Estimates, from a fitted model

# ML-estimated fundamental band gap [eV]; ML-estimated thermal conductivity κ [W m⁻¹ K⁻¹]; ML-estimated bulk modulus [GPa]; ML-estimated formation enthalpy [eV atom⁻¹]
NdPSe1.94S0.06O8, 5.20 1.57 56 -2.13
K3Nb3N2O12, 3.17 1.39 59 -2.07
MgSiN$_{1.7}$Ga$_{0.3}$, 4.12 8.0 151 -1.15
CuCr0.97Fe0.03O2, 3.09 4.81 158 -1.73
V$_4$GaO$_8$, 0.56 4.03 214 -2.51
Si$_{1.5}$Ge$_{1.5}$N$_4$, 4.41 29.5 211 -0.76
Sn$_{0.78}$Cu$_{0.22}$S$_2$, 1.32 2.17 46.4 -0.44
Bi3AsS5I2, 1.43 0.55 25.7 -0.34
Na$_3$Fe$_2$LaO$_6$, 2.34 3.06 102 -2.21
Nd$_3$Si$_5$Mg$_4$Ag$_3$Se$_{20}$, 2.16 0.63 48.8 -1.08
ErP$_{0.97}$As$_{0.03}$O$_4$, 8.25 7.6 156 -3.38
In$_{0.32}$Ga$_{0.68}$N, 2.26 31.7 168 -0.49
CsPb$_2$Cl$_{2.96}$Br$_{2.04}$, 4.11 0.340 15.8 -1.42
Cu4Be11As4Br16, 3.25 2.51 35.3 -0.88
Ca2Mg(BO3)2, 7.41 4.27 109 -3.16
Cu$_2$CdGeTe$_{0.7}$Se$_{3.3}$, 1.18 1.42 61 -0.37
Zn0.986Te0.755Sb0.1943As0.0648, 1.53 3.63 51 -0.48
MoRe$_{0.01}$Se$_{1.99}$, 1.43 28.8 45.3 -0.80
SrAgAsS3, 2.18 0.58 39.1 -0.91
P$\bar{1}$ CoSe$_6$Br$_2$, 1.55 1.37 17.0 -0.21
YBiSe$_2$O, 0.75 1.50 65 -1.75
Ag$_{0.0408}$Cu$_{0.6392}$Ga$_{0.64}$Ge$_{0.35}$S$_2$, 2.32 1.61 65 -0.66
Ag$_2$ZnF$_4$, 3.84 1.10 68 -1.75
Sb$_{0.27}$Bi$_{1.68}$S$_{2.867}$O$_{0.183}$, 1.19 0.62 37.6 -0.36